Within ML-DFT (r2SCAN), monoclinic Al2Pd4CdTl (Cm, no. 8) is found to have a modulus of elasticity of 85 GPa.
tetragonal TaMo7P4Si12 (P4/mmm, no. 123) was studied in ML-DFT (r2SCAN), where its modulus of elasticity equals 406 GPa.
tetragonal Ca2LaMg2Pt2O8(AsO4) (I4_1/acd, no. 142) was studied in ML-DFT (r2SCAN), where its modulus of elasticity equals 164 GPa.
Within ML-DFT (r2SCAN), tetragonal YTi4Rh5 (P4/mmm, no. 123) is found to have a modulus of elasticity of 125 GPa.
Within ML-DFT (r2SCAN), RuPO4 (P21/c) is found to have a modulus of elasticity of 187 GPa.
Within ML-r2SCAN+rVV10, Yb4Mg3Cr4Bi (P4/nmm) is found to have a modulus of elasticity of 79 GPa.
tetragonal ScW2Fe2P (P4/mmm, no. 123) was studied in ML-DFT (r2SCAN), where its modulus of elasticity equals 222 GPa.
triclinic KTlSe2F10 (P1, no. 1) was studied in ML-r2SCAN+rVV10, where its modulus of elasticity equals 22.5 GPa.
Within ML-DFT (r2SCAN), triclinic Hf13O24 (P-1, no. 2) is found to have a modulus of elasticity of 239 GPa.
Within ML-DFT (r2SCAN), cubic TaCu4Au (F-43m, no. 216) is found to have a modulus of elasticity of 239 GPa.
BaRhWF (P4/nmm) was studied in ML-DFT (r2SCAN), where its modulus of elasticity equals 97 GPa.
Within ML-r2SCAN+rVV10, triclinic SnBi3H6C6O2 (P-1, no. 2) is found to have a modulus of elasticity of 31.3 GPa.
Within ML-DFT (r2SCAN), orthorhombic Na2TeO3 (sodium tellurite) (Pnma, no. 62) is found to have a modulus of elasticity of 62 GPa.
hexagonal GaAgZn4 (P6/mmm, no. 191) was studied in ML-DFT (r2SCAN), where its modulus of elasticity equals 76 GPa.
orthorhombic FeAl2LaO6 (Pbcm, no. 57) was studied in ML-r2SCAN+U, where its modulus of elasticity equals 245 GPa.
trigonal NiZnF4 (P-3, no. 147) was studied in ML-r2SCAN+U, where its modulus of elasticity equals 109 GPa.
Within ML-r2SCAN+U, monoclinic Li2Cu(GeO3)2 (P2_1/c, no. 14) is found to have a modulus of elasticity of 95 GPa.
Cr2Fe4GeIn (P4/mmm) was studied in ML-DFT (r2SCAN), where its modulus of elasticity equals 134 GPa.
Within ML-DFT (r2SCAN), cubic CoNi3H8 (Pm-3m, no. 221) is found to have a modulus of elasticity of 161 GPa.
tetragonal Sc5PtAu4 (P4/mmm, no. 123) was studied in ML-DFT (r2SCAN), where its modulus of elasticity equals 110 GPa.
Within ML-DFT (r2SCAN), monoclinic Zr2SbN2 (C2/m, no. 12) is found to have a modulus of elasticity of 120 GPa.
monoclinic NaCu3O2(IrO4)2 (P2_1, no. 4) was studied in ML-DFT (r2SCAN), where its modulus of elasticity equals 148 GPa.
Cu16Sb8Pd3Rh21 (P-3m1) was studied in ML-DFT (r2SCAN), where its modulus of elasticity equals 151 GPa.
Co7Pt (P-6m2) was studied in ML-DFT (r2SCAN), where its modulus of elasticity equals 247 GPa.
Zr2TiGeO8 (I-4) was studied in ML-DFT (r2SCAN), where its modulus of elasticity equals 161 GPa.
Within ML-DFT (r2SCAN), trigonal TbCoNi2Pd4 (P-31m, no. 162) is found to have a modulus of elasticity of 148 GPa.
Tb4CdTc2Mo5 (P4/mmm) was studied in ML-DFT (r2SCAN), where its modulus of elasticity equals 117 GPa.
Within ML-r2SCAN+U, rhombohedral SrFe4V2O12 (R-3, no. 148) is found to have a modulus of elasticity of 131 GPa.
CoCu3Fe4 (P4/mmm) was studied in ML-DFT (r2SCAN), where its modulus of elasticity equals 174 GPa.
Within ML-r2SCAN+rVV10, Pd4Au3H3 (I4mm) is found to have a modulus of elasticity of 104 GPa.
Within ML-r2SCAN+rVV10, rhombohedral Rb3GaF6 (R3m, no. 160) is found to have a modulus of elasticity of 36.5 GPa.
hexagonal Na2Sc10GeSeS10 (P-62m, no. 189) was studied in ML-r2SCAN+rVV10, where its modulus of elasticity equals 124 GPa.